Estimates from a network trained on simulations:

crystal  functional  remark  ΔEf [eV per atom]
a-Si₀.₈₄Y₀.₁₆O₁.₂₁₃N₀.₄₇₂  ML-r2SCAN  a learned potential made the glass  -2.44
amorphous As25Ge17Te58  ML-r²SCAN+D3  a learned potential made the glass  0.09
a-Si₀.₅₃Y₀.₄₇O₀.₈₈₃N₀.₅₈₈  ML-r2SCAN  a learned potential made the glass  -2.56
amorphous 67SiO₂·18SrO·15TiO₂  ML-r2SCAN  a learned potential made the glass  -3.04